| compound | space group | system | theory | remark | E(+/0) - E_VBM [eV] |
|---|---|---|---|---|---|
| O6PbSn2 | #12 | O self-interstitial (O_i) | ML-r2SCAN with HSE06 band edges | further charges may be stable | 1.30 |
| tetragonal terbium phosphate | - | At dopant on an O site (At_O) | ML-HSE | further charges may be stable; 4f levels left out | 3.88 |
| H7LiMg2Ru | #194 | Ni dopant on a Li site (Ni_Li) | ML-HSE | further charges may be stable | 2.64 |
| ordered BeGe0.5Si0.5P2 | #82 | As dopant on a Si site (As_Si) | ML-DD-RSH-CAM | further charges may be stable | 1.51 |
| hafnia | #29 | Gd dopant on a Hf site (Gd_Hf) | ML-DD-RSH-CAM | further charges may be stable; 4f levels left out | 1.13 |
| BaO3Zn2 | #71 | Tm dopant on a Ba site (Tm_Ba) | ML-HSE | further charges may be stable; 4f levels left out | 3.15 |
| Ag2MoS4 | #121 | H interstitial (H_i) | ML-DD-RSH-CAM | further charges may be stable | 0.93 |
| AgF4Sc | #140 | Te dopant on a F site (Te_F) | ML-r2SCAN with HSE06 band edges | further charges may be stable | 1.55 |